A (1 0 1)-oriented surface of orthorhombic In-Au compound InAu in Cmcm was studied in ML-r²SCAN, where its workfunction equals 4.27 eV. An isolated Ni impurity in bcc Cr was studied in ML-r²SCAN, where its ΔH<sub>sol</sub> (elemental solute reference) equals 0.53 eV. orthorhombic yttrium platinum silicide Y<sub>2</sub>Pt<sub>3</sub>Si<sub>2</sub> in Pbam was studied in ML-r²SCAN, where its modulus of elasticity in shear equals 73 GPa. Within ML-r²SCAN, monoclinic VNb<sub>3</sub>Ca<sub>2</sub>P<sub>4</sub>S<sub>22</sub> in C2/c (at T = 300 K) is found to have a κ<sub>L</sub> (isotopically pure) of 0.68 W/(m·K).